Estimates from a network trained on simulations for possibly hypothetical materials (not calculations)

## Y₃SiS₂ [P3̄m1, No. 164]
ML-DFT (r2SCAN) results
Young's modulus: 133 GPa